These calculated values have been blurred a little, so none is exact

When the sodium-sulfur pair (Na_{Zn}–S_{O}) in wurtzite zinc oxide is calculated with approximate HSE06 (remark: a level of Na_Zn may be missing), the binding energy (positive if they attract) (between neutral defects) is 0.92 eV.